Estimated by a model fitted to DFT

P42/mnm Ti2N(110) on P6222 TaGe2(10-10) / ML-predicted r2SCAN+rVV10 / work per unit area to separate the interface into two free surfaces: 3.9 J m-2
film of P4₂/mnm RuO₂(110) on I4̄2m Cu₂HgSiTe₄(001) / ML-predicted r2SCAN+rVV10 (remark: this method failed a lab check: work of separation) / work per unit area to separate the interface into two free surfaces: 0.83 J m-2
I4/mmm La2BiO2(103) on F-43m InSb(110) / ML-predicted r2SCAN+rVV10 (remark: this method failed a lab check: work of separation) / work per unit area to separate the interface into two free surfaces: 0.63 J m-2
film of P4₂/mnm V₈N(100) on P3̄m1 CaO₂H₂(0001) / ML-predicted r2SCAN+rVV10 (remark: this method failed a lab check: work of separation) / work per unit area to separate the interface into two free surfaces: 0.83 J m-2